# Estimates from a network trained on simulations for known or invented materials (not simulated directly)

compound, symmetry, functional, remark, result
amorphous As86Al14 oxide, -, an ML model of a learned potential, -, ρ 3.4 g/cm3
Ba₄Co₂In₂O₉, "Fmmm, orthorhombic", ML-HSE06 hybrid DFT, -, estimated band gap 2.4 eV
CaMoO₆SrV, "Cc, monoclinic", ML-r²SCAN+U, -, enthalpy of formation -2.8 eV atom⁻¹
AlP/InAs0.625P0.375 on InP(001), -, ML-HSE06 + spin-orbit coupling, this method failed a lab check, CBO (InAs₀.₆₂₅P₀.₃₇₅ − AlP) -0.2 eV